# Predictions of a model fitted to DFT (not simulated directly)

Within an ML model of a dielectric-dependent hybrid + spin-orbit coupling, K0.5Na0.5TaO3/LaGaO3 on CaSnO3(001) (remark: this method failed a lab check) is found to have a valence band step from LaGaO3 to K0.5Na0.5TaO3 of -0.1 eV.
Within an ML model of a dielectric-dependent hybrid + spin-orbit coupling, a PbSnO3/BaZr0.75Sn0.25O3 heterostructure, coherently strained to (001)-oriented LaLuO3 (remark: this method failed a lab check) is found to have a valence band step from BaZr0.75Sn0.25O3 to PbSnO3 of 0.8 eV.
a NaTaO3/KTa0.25Nb0.75O3 heterostructure, coherently strained to (001)-oriented SrSnO3 was studied in an ML model of a dielectric-dependent hybrid + spin-orbit coupling (remark: this method failed a lab check), where its valence band step from KTa0.25Nb0.75O3 to NaTaO3 equals -0.2 eV.
Within an ML model of a dielectric-dependent hybrid + spin-orbit coupling, a BaTiO3/CaZrO3 heterostructure, coherently strained to (001)-oriented SrTiO3 (remark: this method failed a lab check) is found to have a valence band step from CaZrO3 to BaTiO3 of 0.8 eV.
a La0.5Bi0.5Ga0.75Sc0.25O3/KTaO3 heterostructure, coherently strained to (001)-oriented KTaO3 was studied in an ML model of a dielectric-dependent hybrid + spin-orbit coupling (remark: this method failed a lab check), where its valence band step from KTaO3 to La0.5Bi0.5Ga0.75Sc0.25O3 equals 0.8 eV.
Within an ML model of a dielectric-dependent hybrid + spin-orbit coupling, a β-AlIn0.5Ga0.5O3/β-Al0.5In0.25Ga1.25O3 heterostructure, coherently strained to (001)-oriented β-Ga2O3 (remark: this method failed a lab check) is found to have a valence band step from β-Al0.5In0.25Ga1.25O3 to β-AlIn0.5Ga0.5O3 of 0.0 eV.
SrHfO3/La0.5Bi0.5ScO3 on SrTiO3(001) was studied in an ML model of a dielectric-dependent hybrid + spin-orbit coupling (remark: this method failed a lab check), where its valence band step from La0.5Bi0.5ScO3 to SrHfO3 equals -1.3 eV.
Within an ML model of a dielectric-dependent hybrid + spin-orbit coupling, β-Al0.75Ga1.25O3/β-In0.25Ga1.75O3 on β-Al0.5Ga1.5O3(010) (remark: this method failed a lab check) is found to have a valence band step from β-In0.25Ga1.75O3 to β-Al0.75Ga1.25O3 of 0.0 eV.